ML estimates for known or invented materials (not simulated directly):

## MnZnCuCaSe4(01-11) slab [P3m1]
ML-r2SCAN results
surface energy σ: 0.40 J m-2

## Ga2Fe6N [Imma]
ML-r2SCAN results
bulk modulus K: 158 GPa

## RuCaO4 [Pbcn], O(i)
ML-r²SCAN with HSE06 band edges results
remark: further charges may be stable
charge-state transition level (1+/0) referenced to the VBM: 1.03 eV

## LiF(112) slab [Pnma], from the bulk band edges
ML-r2SCAN results
valence band maximum below the vacuum level: 8.48 eV

## HfBeNa2Se4 [P2/m]
ML-r2SCAN results
hole effective mass: 0.62 m_e

## zirconium-nickel-cobalt glass (60 at.% Zr, 24 at.% Ni and 16 at.% Co)
ML-r2SCAN results
remark: a learned potential made the glass
formation energy per atom: -0.16 eV/atom

## NaVBiO4F [P-1]
ML-r²SCAN+U and HSE06 results
low-frequency dielectric constant: 18.3

## Tl2Pm3Ca2SrBrO(0001) slab [R3m]
ML-r²SCAN+rVV10 results
surface energy σ: 0.73 J m-2